Fdd2 Au2O3 (010) on top of Pnma YCuS2 (100) by ML-r²SCAN+rVV10 with HSE06 band edges => ΔEv (Au2O3 relative to YCuS2) -0.69 eV
Sc2LaAs2N [Cmc21], neutral N vacancy defect, N-rich regime by ML-GGA-PBEsol => ΔEf 3.66 eV